At the ML-HSE06 level, BaSrCu2S3 (space group P-1, No. 2) shows a predicted band gap of 2.26 eV.

According to ML-HSE06, In7Cu8BiPd8Au8 (space group Cm) has a predicted band gap of 0.00 eV.

According to ML-GW (G₀W₀@r2SCAN), Li8La3AsP2Se4 (space group Pmm2, No. 25) has a predicted band gap of 1.70 eV.

At the ML-HSE06 level, Sr2AgPb2FeO6 (space group P21/m) shows a predicted band gap of 2.49 eV.

According to ML-HSE06, RbAgYBr5 (space group P1, No. 1) has a predicted band gap of 4.25 eV.

At the ML-HSE06 level, CsC2N2Br3 (space group Pmmn, No. 59) shows a predicted band gap of 5.34 eV.

According to ML-HSE06, Li4Sr4Sb3P (space group Pm) has a predicted band gap of 1.43 eV.

According to ML-HSE06, GaTi17O36 (space group Cmmm) has a predicted band gap of 0.00 eV.

At the ML-HSE06 level, MnGaAlTe3Se (space group Pmn21, No. 31) shows a predicted band gap of 1.57 eV.

At the ML-G0W0 with spin-orbit coupling level, Ba2SrSe4O11 (space group Cm, No. 8) shows a predicted band gap of 6.06 eV.

At the ML-HSE06 level, Ca2VCl5·H2O (space group Pnma, No. 62) shows a predicted band gap of 3.66 eV.

According to ML-HSE06, ScZrF7 (space group P21/c, No. 14) has a predicted band gap of 8.17 eV.

According to ML-HSE06, Gd2ZnMnO6 (space group R-3, No. 148) has a predicted band gap of 3.68 eV.

At the ML-HSE06 level, Tl2CuCoF6 (space group Fm-3m, No. 225) shows a predicted band gap of 1.00 eV.

According to ML-HSE06, Sr2AlNbO6 (space group Fm-3m, No. 225) has a predicted band gap of 4.56 eV.

According to ML-HSE06, Ba2MnF6 (space group I4/mmm, No. 139) has a predicted band gap of 5.34 eV.